ML-DFT (r2SCAN) predicts that Pt with Cr in solid solution (800 K) has a free energy of segregation to grain boundaries of 0.1 eV.

an ML model of a learned potential gives glassy silicon strontium oxynitride (Sr/(Si+Sr) = 0.48, N/(N+O) = 0.3) a density of 3.7 g/cm³.

ML-r2SCAN+U gives BaGdGa4Fe4O13 (space group #123) an electron effective mass of 1.7 m_e.

ML-DFT (r2SCAN) predicts that a (001)-oriented Fr3LiGe4 surface (space group #62) has an ionization potential of 2.2 eV.

ML-r2SCAN+rVV10 with HSE06 band edges gives a film of Pnma GdAlO3 (001) on P4_2/mnm SnO2 (110) (remark: 4f levels left out) a valence offset (film less substrate) of -0.2 eV.

ML-r2SCAN+U, with HSE06's ε∞ predicts that FeNbO4 (space group #12) has a static dielectric constant of 19.

ML-r2SCANh gives Rb2CaCeS4 (space group #15) a static dielectric constant of 12.

ML-DFT (r2SCAN) predicts that Ca in Ni at 900 K has a free energy of segregation to grain boundaries of -1.6 eV.